Predictions of a model fitted to DFT for materials that may not exist (not first-principles results)

Calculations on BaLiSb (P42/mmc, No. 131) (at 300 K) with ML-r2SCAN meta-GGA yield a frequency below which heat is carried (90%) of 89 cm-1.
Calculations on calcium lanthanum sulfide (Pnma, No. 62) with ML-r2SCAN+rVV10 yield a magnetic moment of 0.00 μB/atom.
With ML-r2SCAN+rVV10, we obtain for amorphous Si93Co7 oxide (remark: a learned potential made the glass) a mean coordination of the cations of 4.0.
Calculations on MoBi2Te2 (Pmm2, No. 25) with ML-r2SCAN+rVV10 yield a Young's modulus of 46 GPa.